(0 1 1)-oriented monoclinic MgScTe6Ir5Rh surface in P2_1/m / ML-DFT-r2SCAN / surface energy: 0.69 J/m²
(0001)-oriented Ru<sub>4</sub>Hf<sub>3</sub>Si surface in R-3m / ML-DFT-r2SCAN / surface energy: 2.72 J/m²